Crystal & Symmetry & Theory & Highest LO frequency of the IR-active modes [cm^-1] \\
\hline
S2O3F2 & P-1 & ML-r2SCAN and r2SCAN+rVV10 & 1247 \\
Co2ZnSiS4 & Pmn21 & ML-DFT-r2SCAN & 520 \\
IrB6O12 & R-3 & ML-r2SCAN+rVV10 and r2SCAN & 1552 \\
AsInRbTe & C2/c & ML-r2SCAN and r2SCAN+rVV10 & 231 \\
AgC4N3 & Ima2 & ML-r2SCAN and r2SCAN+rVV10 & 2337 \\
Cl6CuPd & P312 & ML-r2SCAN and HSE06 & 360 \\
As9Cs4N2V & P-1 & ML-DFT-r2SCAN & 950 \\
AgSe4YZr & Imma & ML-r2SCAN and r2SCAN+rVV10 & 249 \\
BaNi3Se4 & P-1 & ML-DFT-r2SCAN & 284 \\
Ag2H14PtC8N8F2 & P-1 & ML-DFT-r2SCAN & 3494 \\
C6CoN6Y & P6_3/mmc & ML-DFT-r2SCAN & 2221 \\
MgN2Si & Pna2_1 & ML-DFT-r2SCAN & 1036 \\
BaGa3LaO7 & Cmm2 & ML-DFT-r2SCAN & 813 \\
AgInOSe & Cc & ML-r2SCAN and r2SCAN+rVV10 & 587 \\
Ge7P26Sr8Zn14 & C2/m & ML-r2SCAN and r2SCAN+rVV10 & 414 \\
MgMnO3 & C2221 & ML-r2SCAN+U and HSE06 & 787 \\